ML estimates (not simulated directly).

crystal  symmetry  case  functional  remark  result
F-43m GaP(110) on P42/mnm SnO2(100), fit 3  -  -  ML-r²SCAN+rVV10  this method failed a lab check  work of separation W_sep 1.0 J/m2
Os3Ti on amorphous HfO2  -  -  ML-DFT-r2SCAN  a learned potential made the glass; this method failed a lab check  effective work function 4.1 eV
CaOsCd  Pnma  (210) surface  ML-RPBE  -  ΔE_N (RPBE) -0.5 eV
orthorhombic Sr2Ti10Bi9Pd3  Iba2, #45  -  ML-r²SCAN+rVV10  -  estimated bandgap 0.0 eV
RuIrP2  P21/m  -  ML-DFT-r2SCAN  -  modulus of rigidity (G) 101 GPa
tetragonal Ba8HfZr4Si6Ag2  P4/mmm, #123  -  ML-DFT-r2SCAN  -  bulk elastic modulus 36 GPa
KNbO3/PbTiO3 heterojunction, pseudomorphic on Ba0.5Sr0.5TiO3(001)  -  -  an ML model of a dielectric-dependent hybrid+SOC  this method failed a lab check  valence band lineup (KNbO3 measured from PbTiO3) -1.1 eV
orthorhombic ordered Ba0.75Sr0.25Ni4  Imm2, #44  -  ML-DFT-r2SCAN  -  resistivity ρ at 300 K 46 uOhm cm